At the ML-r2SCAN+rVV10 with HSE06 band edges level, the Mo2N(101)/SnS2(0001) interface (remark: this method failed a lab check) shows a Schottky barrier to the conduction band of 0.61 eV.

According to ML-r2SCAN+rVV10 with HSE06 band edges, the MgPd(110)/Sc4C3(110) interface (remark: this method failed a lab check) has a Schottky barrier to the conduction band of 0.90 eV.

According to ML-r2SCAN+rVV10 with HSE06 band edges, the Co2B(211)/AlN(10-10) interface (remark: this method failed a lab check) has a Schottky barrier to the conduction band of 2.91 eV.

At the ML-r2SCAN+rVV10 with HSE06 band edges level, P6/mmm YGa2(10-11) on C2/c Ta2O5(110) (remark: this method failed a lab check) shows a Schottky barrier to the conduction band of 0.69 eV.

At the ML-r2SCAN+rVV10 with HSE06 band edges level, the FePt(001)/La2O2S(01-11) interface (remark: this method failed a lab check) shows a Schottky barrier to the conduction band of 1.08 eV.

According to ML-r2SCAN+rVV10 with HSE06 band edges, Pm-3m PrHg(110) on P6222 CrSi2(10-10) (remark: this method failed a lab check; 4f levels left out) has a Schottky barrier to the conduction band of 1.05 eV.

At the ML-r2SCAN+rVV10 with HSE06 band edges level, P63/mmc Tb(10-10) on Fm-3m MgO(100) (remark: this method failed a lab check; 4f levels left out) shows a Schottky barrier to the conduction band of 1.89 eV.

According to ML-r2SCAN+rVV10 with HSE06 band edges, P4/mmm MnPd(001) on Amm2 BaTiO3(100) (remark: this method failed a lab check) has a Schottky barrier to the conduction band of 0.27 eV.

According to ML-r2SCAN+rVV10 with HSE06 band edges, the Cu(100)/Li2S(111) interface (remark: this method failed a lab check) has a Schottky barrier to the conduction band of 1.58 eV.

According to ML-r2SCAN+rVV10 with HSE06 band edges, P-6m2 WC(10-10) on Fm-3m Na2S(110), fit 2 (remark: this method failed a lab check) has a Schottky barrier to the conduction band of 0.93 eV.

According to ML-r2SCAN+rVV10 with HSE06 band edges, the Ti3Al(20-21)/Sr3V2O8(01-15) interface (remark: this method failed a lab check) has a Schottky barrier to the conduction band of 0.60 eV.

According to ML-r2SCAN+rVV10 with HSE06 band edges, the hexagonal NbN(10-10)/RhF3(0001) interface, fit 3 (remark: this method failed a lab check) has a Schottky barrier to the conduction band of 1.40 eV.